Estimates from a network trained on simulations

With ML-hybrid DFT (HSE06), we obtain for the N vacancy (VN) in monoclinic Tm$_{2}$BN$_{3}$ (C2/c) (remark: further charges may be stable; 4f levels left out) a transition level above valence band (+1/0) of 2.65 eV. Calculations on Mo and Co on each other's sites in CoMo (Fd-3m) (charge: 0) with ML-DFT (r2SCAN) yield an energy to exchange two nearby atoms of 0.93 eV.